These calculated values have been blurred a little, so none is exact.

For the migration barrier in the (1 0 0) plane for helium interstitial migration in monoclinic ZrO2 (P21/c, q=0), the approximate DFT-r2SCAN value is about 1.8 eV.
For the boron dopant replacing germanium at site 6 of plane 1, next to 1 Ti, 1 Ge and 2 Si atoms, in an amorphous Ti0.50(Si,Ge)0.50 contact to Si0.5Ge0.5 (wide sample 6), we find the approximate r2SCAN (Ansatz, on VASP's structure, k points: 3) change in electron Schottky barrier height to be about 0.18 eV.
Applied to I41/amd YSi2(101) on R-3m Bi2Te3(0001) (remark: this method failed a lab check: a barrier's change between two metals on one substrate), approximate r2SCAN+rVV10 with HSE06 band edges gives the ΦBp as about 0.81 eV.
For the Ge/Si(110) heterojunction, approximate DFT-r2SCAN gives the conduction band step from Si to Ge as 0.09 eV.
[approximate DFT-HSE06] The binding energy for neutral pair from neutral constituents (energy released on pairing) for Li_i-B_Si in Si is 1.08 eV.
[approximate DFT-HSE06] The metastable charge-state transition level (+1/0) referenced to the VBM for Si_B-C_B in BN (F-43m) is about 3.3 eV.
Going by approximate DFT-r2SCAN, the migration barrier in all three dimensions for the chlorine–vacancy pair moving on the tellurium sublattice in ZnTe (q=+1) should be 2.20 eV.
Question: For Al migration by the vacancy mechanism in Ru (P63/mmc, hcp, on Ru's site, paired with a vacancy of Ru), what is the vacancy formation energy in approximate DFT-r2SCAN? Answer: 2.49 eV.
For a system consisting of I41/amd TiO2(101) on Cmcm MgTi2O5(001), the approximate r2SCAN+rVV10 work of interfacial separation is about 0.82 J/m2.
[approximate r2SCAN+rVV10 with HSE06 band edges] The valence band step from the top layer to the bottom layer for a CF/WS2 van der Waals heterostructure (remark: this method failed a lab check: barrier for holes) is about 2.7 eV.
The binding energy for neutral pair from neutral constituents (energy released on pairing) that approximate DFT-HSE06 assigns to V_Al-Hf_Al in α-Al2O3 (remark: v_Al can rearrange into a lower defect) is about 6.38 eV.
